ML estimates for known or invented materials (not simulated directly).

ML-RPBE run on Zr₂Ge₂SiTe (space group Cmcm, no. 63), (1 0 0) face finished: work function = 4.67 eV
ML-r2SCAN run on ZrAu (space group P4/nmm, no. 129), (1 0 1) face finished: work function = 3.64 eV
ML-r2SCAN run on Hf₈Sc₆Ni₄Sb₉ (space group Pmmm, no. 47), (1 0 3) face finished: work function = 3.79 eV
ML-r2SCAN run on WPd₃Cu₂ (space group P4/mmm, no. 123), (1 1 0) face finished: work function = 4.88 eV
ML-r2SCAN run on AcMn₆ (space group Pm3̄m, no. 221), (2 1 1) face finished: work function = 3.37 eV
ML-r2SCAN run on N₃Pt (space group Pm3̄m, no. 221), (1 1 1) face finished: work function = 5.16 eV
ML-r2SCAN run on Zr₇Mn₃Sn₇Ge₈ (space group P4/mbm, no. 127), (1 1 1) face finished: work function = 4.23 eV
ML-r2SCAN run on BaMg₂Ge (space group P4/nmm, no. 129), (0 0 1) face finished: work function = 1.84 eV
ML-r2SCAN run on ZrZnAl (space group Pnma), (012) surface finished: work function = 4.04 eV
ML-r2SCAN run on Ti₂CoBeSn₂ (space group Cmcm, no. 63), (0 1 0) face finished: work function = 4.44 eV
ML-r2SCAN+rVV10 run on Rh₃B₇ (space group C2/m, no. 12), (3 1 0) face finished: work function = 5.13 eV
ML-r2SCAN run on Ni₄Pd₈PtRh₃ (space group P3̄m1, no. 164), (0001) face finished: work function = 5.04 eV
ML-r2SCAN+rVV10 run on Ni₃Te₂ (space group P2₁/m, no. 11), (1 0 1̄) face finished: work function = 4.55 eV
ML-PBEsol run on V₅Cr₃N (space group P6₃/mcm, no. 193), (112̄2) face finished: work function = 4.22 eV
ML-r2SCAN run on RhPtZn4Ge2 (space group P-6m2), (11-20) surface finished: work function = 4.67 eV
ML-PBEsol run on La₂Pd₆Si₃ (space group P1, no. 1), (1 2̄ 0) face finished: work function = 3.88 eV
ML-r2SCAN run on MnFe2B4 (space group Immm), (001) surface finished: work function = 4.34 eV
ML-r2SCAN run on Au₂TiZn (space group Fm3̄m, no. 225), (3 1 1) face finished: work function = 4.35 eV
ML-r2SCAN+rVV10 run on Ag₆BiS₂ (space group P3̄m1, no. 164), (112̄0) face finished: work function = 4.58 eV
ML-r2SCAN run on Ti₁₁Pt₁₀ (space group I4/mmm, no. 139), (1 1 4) face finished: work function = 4.21 eV
ML-r2SCAN run on MgNb₃O₆ (space group P6̄2m, no. 189), (101̄1) face finished: work function = 4.00 eV
ML-r2SCAN+rVV10 run on CuNiIr (space group Imma, no. 74), (1 2 1) face finished: work function = 5.15 eV
ML-r2SCAN run on Fe₇Ge (space group P4/mmm, no. 123), (1 1 1) face finished: work function = 4.18 eV
ML-r2SCAN run on SiAs₂S₅ (space group R3̄m, no. 166), (0001) face finished: work function = 5.55 eV
ML-PBEsol run on MnPd3Fe12 (space group P4/mmm), (114) surface finished: work function = 4.89 eV
ML-r2SCAN run on DyAu₂Si₂ (space group I4/mmm, no. 139), (1 1 4) face finished: work function = 4.38 eV
ML-r2SCAN run on ReSn2 (space group Immm), (105) surface finished: work function = 4.36 eV
ML-r2SCAN run on AlTa₃Ru₄ (space group Fmm2, no. 42), (0 1 0) face finished: work function = 4.64 eV
ML-r2SCAN run on BaCaCu4Si4 (space group Pmma), (013) surface finished: work function = 3.46 eV
ML-PBEsol run on BaV6O11 (space group P63/mmc), (10-10) surface finished: work function = 3.80 eV
ML-r2SCAN run on Mg2Os (space group P-1), (10-1) surface finished: work function = 3.39 eV
ML-r2SCAN run on MgMnSi (space group Pnma, no. 62), (1 0 1) face finished: work function = 3.55 eV